Provenance: each value below was estimated by a machine-learned model emulating the named method, and none was calculated or measured. Some random noise has been added.

[ML-estimated r²SCAN] The interfacial segregation energy for bismuth substituting for Si at the buried interface of RhGa-covered SiGe(110) (remark: an idealized interface) is -1.07 eV.
Question: For the iron interstitial at the interface between LaZn (relaxed from COD 9008827) and Si(001) (remark: an idealized interface), what is the interface segregation energy in ML-estimated r²SCAN? Answer: -2.4 eV.
If you need the interfacial segregation energy (energy at the preferred interface site, taking the semiconductor interior as zero) for molybdenum at an interstitial site at an interface site in the Yb3Ge5/Ge(001) stack (remark: an idealized interface), ML-estimated r²SCAN gives -2.13 eV.
The ML-estimated r²SCAN prediction for the interface segregation energy of an interface between VNi2 and Ge(001) containing the Cl_i defect (remark: an idealized interface) is about -1.93 eV.
For reference, the ML-estimated r²SCAN best-site segregation energy (interface minus semiconductor interior) for indium on a host lattice site in the interfacial region of Mo/Si(001) (remark: an idealized interface) is -1.2 eV.
Question: For carbon at a site normally held by Ge at the boundary between Ge(111) and a film of Ir2Si (remark: an idealized interface), what is the minimum segregation energy (interface minus semiconductor interior, at the most favourable site) in ML-estimated r²SCAN? Answer: -0.5 eV.
